A fitted model's guesses (not calculations).

We ran an ML model of a dielectric-dependent hybrid with spin–orbit coupling on the Sr0.5Pb0.5HfO3/Sr0.5Pb0.5Sn0.75Ti0.25O3 heterojunction (substrate: BaSn0.5Ge0.5O3(001)) (remark: this method failed a lab check) and found that its Ec(second layer) - Ec(first layer) is -0.34 eV.

We ran ML-r²SCAN+U on CrW3(PO4)6 (space group P1) and found that its hole mass is 15.5 mₑ.

When Ni (001)/Al2SiO5 (101) (andalusite type) is calculated with ML-r²SCAN+rVV10 (remark: this method failed a lab check), the interfacial work of separation is 1.14 J/m².

We ran ML-r²SCAN with HSE06 band edges on F on O's site in Cd2(SO4)(OH)2 (space group C2/c) (in the growth that favours it most) (remark: further charges may be stable) and found that its formation energy for EF in the middle of the band gap is 0.20 eV.

When TiAl(101) on Sc2Si2O7(110) (thortveitite structure) is calculated with ML-r²SCAN+rVV10 (remark: this method failed a lab check), the interfacial work of separation is 1.24 J/m².

When Cs2Ga2Sb2O (space group C2/m) (temperature: 300 K) is calculated with ML-r²SCAN+rVV10, the isotope-pure lattice thermal conductivity (LTC) is 2.14 W m-1 K-1.

We ran ML-DFT (r2SCAN) on CaNb6Sn6 (space group P6/mmm) and found that its rigidity modulus is 75 GPa.

When CoIn2N3 (space group P-4m2) is calculated with ML-DFT (r2SCAN), the estimated electronic band gap is 0.00 eV.

We ran ML-DFT (r2SCAN) on Hf4MnRu2Ir (space group P4/mmm) and found that its bulk elastic modulus is 208 GPa.

We ran ML-hybrid DFT (HSE06) on C10H6Br2 (space group Pnma) and found that its ε∞ is 3.25.

We ran ML-DFT (r2SCAN) on the (001) surface of La4SiO8 (space group Pnma) and found that its surface energy is 0.93 J/m².

We ran ML-r²SCAN+rVV10 on the (010) facet of As2F7 (space group P21/m) (from the bulk band edges) and found that its IP is 8.82 eV.